Surrogate-model predictions

{"compound": "NbSe2(0001) [P6_3/mmc] on top of TiAlN2(001) [P4/mmm] [rock salt (100)]", "method": "ML-estimated r2SCAN+rVV10", "ideal work of separation [J/m2]": 1.96}
{"compound": "LaCuO3(11-20) [R-3c] on top of K2S(110) [Fm-3m]", "method": "ML-estimated r2SCAN+rVV10", "remark": "this method failed a lab check: work of separation", "ideal work of separation [J/m2]": 1.23}
{"compound": "AgScSe2(10-14) [P-3m1] on top of Sr2ZnN2(001) [I4/mmm]", "method": "ML-estimated r2SCAN+rVV10", "ideal work of separation [J/m2]": 1.09}
{"compound": "SiO2(001) (α-cristobalite type)–Zn(0001) interface", "method": "ML-estimated r2SCAN+rVV10", "remark": "this method failed a lab check: a work of adhesion's change between two substrates", "ideal work of separation [J/m2]": 1.05}
{"compound": "Pnnm PtO2(110) on R-3 Ba2BiSbO6(01-12)", "method": "ML-estimated r2SCAN+rVV10", "ideal work of separation [J/m2]": 1.19}
{"compound": "R-3m LiRhO2(0001) on I4/mmm RbAgO(110)", "method": "ML-estimated r2SCAN+rVV10", "ideal work of separation [J/m2]": 1.09}
{"compound": "YSi2(001) [I4_1/amd] on top of InN(10-10) [P6_3mc]", "method": "ML-estimated r2SCAN+rVV10", "remark": "this method failed a lab check: work of separation", "ideal work of separation [J/m2]": 1.94}
{"compound": "Pa(101) [I4/mmm] on top of Fe3Al2Si4(001) [Cmcm]", "method": "ML-estimated r2SCAN+rVV10", "ideal work of separation [J/m2]": 4.37}